% KAu: ML-estimated electron affinity χ = 2.10 eV